A fitted model's guesses.

* Ga5As3Se3 [Cm], (13-3) surface: ML-r2SCAN+rVV10 specific surface energy 0.74 J/m^2
* largely disordered Sr3Ag on amorphous ZrO2 with 4.5 O/nm² between them: ML-r²SCAN (remark: a learned potential made the glass; this method failed a lab check) metal gate effective work function 3.50 eV